Ac2O8Sr2TeW (P-1, #2) by ML-DFT-r2SCAN (remark: without LO-TO splitting) => top zone-centre optical mode 753 cm⁻¹